# Learned estimates of DFT results for real and hypothetical materials (not simulated directly)

formula	functional	remark	static k value
a-SiO$_{2}$-SrO-B$_{2}$O$_{3}$ (molar ratio 60:28.9:11.1)	ML-r²SCAN	a learned potential made the glass	6.5
a-SiO$_{2}$-ZrO$_{2}$-Al$_{2}$O$_{3}$ (molar ratio 69.9:20.8:9.3)	ML-r²SCAN	a learned potential made the glass	6.2
a-SrO-SiO$_{2}$ (molar ratio 59:41)	ML-r²SCAN	a learned potential made the glass	10
amorphous Si80N20 oxynitride with 50% N	ML-r²SCAN	a learned potential made the glass	7.2